Surrogate-model predictions

AlTi₄N₃(0001) on an AlSb(100) substrate by estimated r2SCAN+rVV10 (remark: this method failed a lab check: work of separation) -> interfacial work of separation 2.9 J/m^2